Surrogate-model predictions

When the chlorine-fluorine pair (Cl_{N}–F_{N}) in wurtzite GaN is calculated with ML-HSE06 hybrid DFT, the Eb for EF = Ev + Eg/2 (isolated defects minus complex) is -1.41 eV.

We ran ML-HSE06 hybrid DFT on interstitial Li next to interstitial N in diamond-cubic Ge in Fd-3m and found that its Eb for EF = Ev + Eg/2 (isolated defects minus complex) is 0.88 eV.

When the magnesium-sulfur pair (Mg_{Hf}–S_{O}) in polar orthorhombic HfO2 in Pca2_1 is calculated with ML-predicted HSE06 hybrid DFT, the Eb for (Mg_{Hf}–S_{O})²⁺ from Mg_{Hf}²⁻ + S_{O}⁴⁺ (isolated defects minus complex) is 3.27 eV.

We ran ML-estimated HSE06 hybrid DFT on the nitrogen-sodium pair (N_{i}–Na_{i}) in monoclinic ZrO2 in P2_1/c and found that its Eb for (N_{i}–Na_{i})³⁺ from N_{i}²⁺ + Na_{i}¹⁺ (isolated defects minus complex) is -0.1 eV.

We ran ML-predicted HSE06 hybrid DFT on the carbon-nickel pair (C_{Al}–Ni_{i}) in alpha-Al2O3 (remark: shallow levels aren't counted) and found that its (3-/4-) charge transition level above the VBM is 7.29 eV.

When the palladium-vacancy pair (Pd_{Si}–V_{Si}) in 3C-SiC is calculated with ML-HSE06 hybrid DFT, the Eb for (Pd_{Si}–V_{Si})²⁻ from Pd_{Si}¹⁻ + V_{Si}¹⁻ (isolated defects minus complex) is 0.25 eV.

When the potassium-yttrium pair (K_{Hf}–Y_{Si}) in hafnon (HfSiO4) is calculated with surrogate HSE06 hybrid DFT (remark: shallow levels aren't counted), the (3-/4-) charge transition level above the VBM is 2.57 eV.

We ran estimated HSE06 hybrid DFT on the gallium-antimony pair (Ga_{Al}–Sb_{Al}) in wurtzite AlN in P6_3mc and found that its Eb for (Ga_{Al}–Sb_{Al})²⁻ from Ga_{Al}⁰ + Sb_{Al}²⁻ (isolated defects minus complex) is 0.11 eV.

When the silver-hafnium pair (Ag_{Si}–Hf_{Si}) in α-quartz SiO2 is calculated with ML-HSE06 hybrid DFT (remark: shallow levels aren't counted), the (1+/0) charge transition level above the VBM is 0.66 eV.

We ran ML-estimated HSE06 hybrid DFT on the platinum-cobalt pair (Pt_{Si}–Co_{i}) in diamond cubic Si and found that its Eb for (Pt_{Si}–Co_{i})¹⁺ from Pt_{Si}⁰ + Co_{i}¹⁺ (isolated defects minus complex) is 0.63 eV.

We ran ML-estimated HSE06 hybrid DFT on the titanium-vacancy pair (Ti_{In}–V_{P}) in zinc blende InP in F-43m and found that its Eb for (Ti_{In}–V_{P})²⁺ from Ti_{In}¹⁺ + V_{P}¹⁺ (isolated defects minus complex) is -0.15 eV.

When Zr on Ga's site next to interstitial Fe in zinc-blende GaAs in F-43m is calculated with ML-predicted HSE06 hybrid DFT, the Eb for neutral pair from neutral constituents (isolated defects minus complex) is 0.16 eV.